Estimates, from a fitted model

# ML-estimated fundamental gap [eV]; ML-estimated high-frequency dielectric constant
KZn2GaS4 3.53 4.49
MgH6N2Cl2 6.57 2.56
HfAg2PbS4 1.44 8.7
KAlS0.1Se1.9 3.29 4.04
KGeSbS5 2.28 5.5
Cu1.95Zn1.067Cd0.033Sn0.96Se4 1.03 8.7
Tl0.8Fe0.8Sn0.2Te2 0.32 14.8
H4B15C11N7 3.26 4.12